According to ML-r2SCAN+U shifted to the HSE06 gap, RbNi₂O₄ in P1 has a photon energy hν at the 10 per micron onset of direct absorption of 2.43 eV.